{"formula": "monoclinic ScLa3Sb4", "sg": "P2/c, No. 13", "xc": "ML-r2SCAN+rVV10", "bulk elastic modulus [GPa]": 60}
{"formula": "hexagonal Pd12Ag7Sc2La", "sg": "P-6c2, No. 188", "xc": "ML-r2SCAN meta-GGA", "bulk elastic modulus [GPa]": 130}